Estimated by a model fitted to DFT

With ML-estimated r²SCAN+rVV10, we obtain for cobalt disilicide (111) [Fm-3m] covered by iron(100) [Im-3m] a work of separation of 3.85 J/m².